# Learned estimates of DFT results for known or invented materials (not simulated directly)

When ScH2 on Ga2AsSb(110) is calculated with ML-r2SCAN, the interfacial energy σ is 0.49 J/m2.

We ran ML-r2SCAN on Fe9Ge28Mo3Ir14 (Fm-3m) and found that its plasma frequency ω_p is 1.86 eV.

We ran ML-r2SCAN on Ta6Ge5 (Ibam) and found that its bulk resistivity at room temperature is 151 μΩ cm.

When Sc and Au on each other's sites in Sc6AuGa3 (P21/m) (charge: 0) is calculated with ML-r2SCAN, the formation energy of a close antisite pair is 1.42 eV.